amorphous Ti1O1.71N0.19 on monolayer MoTe2 by ML-r²SCAN with hybrid band edges (remark: a learned potential made the glass; this method failed a lab check) => conduction band discontinuity (barrier for electrons) -0.2 eV
Nd0.7Ta0.3O1.8/4H-SiC stack by ML-r²SCAN with hybrid band edges (remark: a learned potential made the glass; this method failed a lab check; 4f levels left out) => conduction band discontinuity (barrier for electrons) 0.2 eV
amorphous B0.9Pr0.1O1.5 on InAs by ML-r²SCAN with hybrid band edges (remark: a learned potential made the glass; this method failed a lab check; 4f levels left out) => conduction band discontinuity (barrier for electrons) 5.1 eV
Ti0.8Si0.2O2/GaAs stack by ML-r²SCAN with hybrid band edges (remark: a learned potential made the glass; this method failed a lab check) => conduction band discontinuity (barrier for electrons) 0.9 eV
amorphous La0.7Zn0.3O1.16N0.13 on 4H-SiC by ML-r²SCAN with hybrid band edges (remark: a learned potential made the glass; this method failed a lab check) => conduction band discontinuity (barrier for electrons) -0.2 eV
LaNO4/4H-SiC stack by ML-r²SCAN with hybrid band edges (remark: a learned potential made the glass; this method failed a lab check) => conduction band discontinuity (barrier for electrons) 0.7 eV
Ti0.6Ta0.4O2.2/InGaAs2 stack by ML-r²SCAN with hybrid band edges (remark: a learned potential made the glass; this method failed a lab check) => conduction band discontinuity (barrier for electrons) 1.7 eV
Si0.8Hf0.2O1.71N0.19/4H-SiC stack by ML-r²SCAN with hybrid band edges (remark: a learned potential made the glass; this method failed a lab check) => conduction band discontinuity (barrier for electrons) 2.4 eV